Estimates for ideal, clean interfaces

Within ML-predicted r2SCAN+rVV10, trigonal Sc2C(01-11)/cubic SrHg(100) is found to have a work of separation W_sep of 1.51 J m⁻².
antiperovskite K3AuO(100)/tetragonal Zr3GeO8(001) was studied in ML-predicted r2SCAN+rVV10, where its work of separation W_sep equals 0.65 J m⁻².
fcc Ag(110)/hexagonal NdGa2(10-12) was studied in ML-predicted r2SCAN+rVV10, where its work of separation W_sep equals 2.07 J m⁻².
Within ML-predicted r2SCAN+rVV10, hexagonal WC(10-10)/tetragonal SrGa4(112) is found to have a work of separation W_sep of 2.4 J m⁻².
Within ML-predicted r2SCAN+rVV10, hexagonal Zn(10-10)/monoclinic As2Te3(100) (remark: this method failed a lab check: work of separation) is found to have a work of separation W_sep of 0.36 J m⁻².
Within ML-predicted r2SCAN+rVV10, Fm-3m CoSi2(111) on Cmcm BaPd(111) is found to have a work of separation W_sep of 2.03 J m⁻².
Within ML-predicted r2SCAN+rVV10, Fe(110) bonded to Ta-terminated Ta2B(001) (CuAl2 type) (remark: this method has passed no lab check, and failed one on pairs that react) is found to have a work of separation W_sep of 5.15 J m⁻².
tetragonal Co2B(110)/orthorhombic TiSi(001) was studied in ML-predicted r2SCAN+rVV10, where its work of separation W_sep equals 3.84 J m⁻².
Within ML-predicted r2SCAN+rVV10, I4/mmm Y2BiO2(103) on P63/mmc Ti(0001) is found to have a work of separation W_sep of 2.62 J m⁻².
Ir(111) bonded to ZnF2(110) (rutile type) was studied in ML-predicted r2SCAN+rVV10 (remark: this method failed a lab check: a work of adhesion's change between two substrates), where its work of separation W_sep equals 0.69 J m⁻².
pyrite-type CuS2(100)/cubic MgRh2O4(100) was studied in ML-predicted r2SCAN+rVV10 (remark: this method failed a lab check: work of separation), where its work of separation W_sep equals 2.02 J m⁻².
cubic BeSe(110)/orthorhombic V2MoO8(010) was studied in ML-predicted r2SCAN+rVV10, where its work of separation W_sep equals 1.01 J m⁻².
Within ML-predicted r2SCAN+rVV10, P-3m1 CaMg2N2(10-11) on P-3m1 CaMg2As2(10-11) is found to have a work of separation W_sep of 1.01 J m⁻².
Within ML-predicted r2SCAN+rVV10, tetragonal Pt3Ge(101)/cubic ZnS(110) (remark: this method failed a lab check: work of separation) is found to have a work of separation W_sep of 1.07 J m⁻².
Cd(0001) on Hf-ended HfB2(0001) (aluminium diboride structure) was studied in ML-predicted r2SCAN+rVV10 (remark: this method has passed no lab check, and failed one on pairs that react), where its work of separation W_sep equals 3.1 J m⁻².
Within ML-predicted r2SCAN+rVV10, orthorhombic RuB2(001)/trigonal GaPO4(0001) (remark: this method failed a lab check: work of separation) is found to have a work of separation W_sep of 2.29 J m⁻².
tetragonal AgYTe2(101)/α-Mg3Sb2(01-11) was studied in ML-predicted r2SCAN+rVV10, where its work of separation W_sep equals 0.46 J m⁻².
Within ML-predicted r2SCAN+rVV10, CoAl(110) bonded to MgWO4(−111) (wolframite type) (remark: this method failed a lab check: a work of adhesion's change between two substrates) is found to have a work of separation W_sep of 1.14 J m⁻².
Within ML-predicted r2SCAN+rVV10, orthorhombic Ca2SnO4(101)/rhombohedral Y6WO12(01-12) is found to have a work of separation W_sep of 1.71 J m⁻².
orthorhombic SrRuO3(100)/orthorhombic LaScO3(100) was studied in ML-predicted r2SCAN+rVV10 (remark: this method failed a lab check: work of separation), where its work of separation W_sep equals 3.3 J m⁻².
Within ML-predicted r2SCAN+rVV10, Rh(111) bonded to HfN(110) (rock salt type) (remark: this method has passed no lab check, and failed one on pairs that react) is found to have a work of separation W_sep of 4.48 J m⁻².
cubic HoTl(110)/tetragonal ZrH2(101) was studied in ML-predicted r2SCAN+rVV10, where its work of separation W_sep equals 1.81 J m⁻².
Within ML-predicted r2SCAN+rVV10, Pbcn Mo2C(010) on P63/mmc Nb2AlC(0001) is found to have a work of separation W_sep of 5.16 J m⁻².
Within ML-predicted r2SCAN+rVV10, CrB-type TaB(111)/A15 Cr3Si(100) is found to have a work of separation W_sep of 4.78 J m⁻².